# Machine-learning estimates

amorphous Sn58Zn23Hf13Ga6 oxide by ML-r²SCAN+rVV10 (remark: a learned potential made the glass) -> E 126 GPa
melt-quenched amorphous Ag–Si–Se (7 at.% Ag, 9 at.% Si and 84 at.% Se) by ML-r²SCAN+rVV10 (remark: a learned potential made the glass) -> E 15.9 GPa
melt-quenched amorphous indium gallium aluminum oxide (Ga/(In+Ga+Al) = 0.22, Al/(In+Ga+Al) = 0.07) by ML-r²SCAN+rVV10 (remark: a learned potential made the glass) -> E 111 GPa
melt-quenched amorphous Ga–Ge–Te–S (56 at.% Ga, 3 at.% Ge, 29 at.% Te and 12 at.% S) by ML-r²SCAN+rVV10 (remark: a learned potential made the glass) -> E 50.6 GPa
melt-quenched amorphous Si0.55Mg0.33Y0.12Ox by ML-r²SCAN+rVV10 (remark: a learned potential made the glass) -> E 91 GPa
amorphous N75Sr25 oxide by ML-r²SCAN+rVV10 (remark: a learned potential made the glass) -> E 37.4 GPa
melt-quenched amorphous scandium aluminum oxide (Al/(Sc+Al) = 0.2) by ML-r²SCAN+rVV10 (remark: a learned potential made the glass) -> E 140 GPa
melt-quenched amorphous Al0.71Zr0.25Si0.04Ox by ML-r²SCAN+rVV10 (remark: a learned potential made the glass) -> E 147 GPa